compound & space group & theory & result \\
\hline
monoclinic K2SnPtO4 & P2/m & ML-r2SCAN+rVV10 & splitting of the top two valence bands 0.559 eV \\
Sc3PaC4 & Cm & ML-r²SCAN & atomic volume 13.8 Å³ per atom \\